Estimated by a model fitted to DFT

estimated r2SCAN+rVV10 run on NbIr3(100)/Ta2C(0001) interface finished: interfacial work of separation = 6.98 J/m2
estimated r2SCAN+rVV10 run on P6/mmm MgB2(10-10) on Fm-3m Mg2Si(110) (remark: this method failed a lab check: work of separation) finished: interfacial work of separation = 2.66 J/m2
estimated r2SCAN+rVV10 run on Bi2GeO5(110)/LiF(100) interface finished: interfacial work of separation = 0.53 J/m2
estimated r2SCAN+rVV10 run on Sm(0001)/OsAl2(101) interface (remark: this method failed a lab check: work of separation) finished: interfacial work of separation = 3.22 J/m2
estimated r2SCAN+rVV10 run on Cu2SnTe3(101)/Sb2Te(0001) interface finished: interfacial work of separation = 0.5 J/m2
estimated r2SCAN+rVV10 run on monoclinic MoO2(010)/Li2CeP2(0001) interface (remark: this method failed a lab check: work of separation) finished: interfacial work of separation = 0.87 J/m2
estimated r2SCAN+rVV10 run on SrPd5(0001)/Ta(110) interface finished: interfacial work of separation = 5.15 J/m2
estimated r2SCAN+rVV10 run on YB4(110)/Sn(110) interface finished: interfacial work of separation = 2.46 J/m2